{"compound": "cubic ZrRh3(111) with a cubic TbZn(110) overlayer", "method": "ML-r2SCAN+rVV10", "remark": "this method failed a lab check", "work of separation [J/m²]": 3.78}
{"compound": "I4/mmm MoSi2(110) on C2/m Nb2Se(100)", "method": "ML-r2SCAN+rVV10", "remark": "this method failed a lab check", "work of separation [J/m²]": 2.19}
{"compound": "Fd-3m C(100) on Ia-3 Ho2O3(100)", "method": "ML-r2SCAN+rVV10", "remark": "this method failed a lab check", "work of separation [J/m²]": 1.52}
{"compound": "rhombohedral B6O(0001) with a cubic HoAs(100) overlayer", "method": "ML-r2SCAN+rVV10", "remark": "this method failed a lab check", "work of separation [J/m²]": 1.99}